Estimates for ideal, clean interfaces

Cr₃C₂(100) covered by ScSe(100) by ML-estimated r2SCAN+rVV10 => work of separation 2.35 J/m2
tetragonal YSi₂(101) covered by AuSn(0001) by ML-estimated r2SCAN+rVV10 => work of separation 2.26 J/m2